crystal & symmetry & system & functional & specific surface energy [J/m2] \\
\hline
Cs2MgCl4 & Fd-3m & (110) surface & ML-r²SCAN+rVV10 & 0.25 \\
(0 1 0)-oriented LaLuH$_4$C$_6$ surface & Cm & - & ML-r2SCAN meta-GGA & 0.90 \\
(1 5 1)-oriented PdSc$_6$Zn$_5$ surface & Cmmm & - & ML-r2SCAN meta-GGA & 1.45 \\
(0 1 0)-oriented CrHgLi$_4$O$_8$Pb$_2$ surface & Cmcm & - & ML-r²SCAN+U+rVV10 & 0.40 \\
(0 1 0)-oriented Br$_3$ScTb surface & Pbam & - & ML-r²SCAN+rVV10 & 0.18 \\
Pb15Ti16O45(TeO3) & C2 & (100) surface & ML-r2SCAN meta-GGA & 0.74 \\
MnAu3As2 & P4/nmm & (001) surface & ML-r2SCAN meta-GGA & 0.52 \\
(11$\bar{2}$0)-oriented As$_6$MnNi$_2$O$_{24}$Ti$_3$ surface & R3 & - & ML-r2SCAN meta-GGA & 0.74 \\
(0001)-oriented MoRh$_3$Tm$_2$ surface & R$\bar{3}$m & - & ML-r2SCAN meta-GGA & 2.01 \\
(1 1 $\bar{2}$)-oriented O$_6$SnSr$_2$Ti surface & C2/m & - & ML-r2SCAN meta-GGA & 1.29 \\
(2 0 1)-oriented B$_2$Co$_5$GaY$_2$ surface & P4/mbm & - & ML-r2SCAN meta-GGA & 1.97 \\
(0 1 0)-oriented C$_3$O$_9$Sr$_2$ surface & Cc & - & ML-r²SCAN+U+rVV10 & 0.70 \\
(0 0 1)-oriented La$_4$N$_2$Te$_3$ surface & Pnma & - & ML-r²SCAN+rVV10 & 0.68 \\
(2 0 $\bar{1}$)-oriented La$_3$NTe$_3$ surface & C2/m & - & ML-r²SCAN+rVV10 & 0.46 \\
(1 0 0)-oriented Al$_{10}$La$_3$O$_2$ surface & Pm$\bar{3}$m & - & ML-r²SCAN+rVV10 & 1.05 \\
SrFeCoGe2 & I-4m2 & (001) surface & ML-r2SCAN meta-GGA & 0.99 \\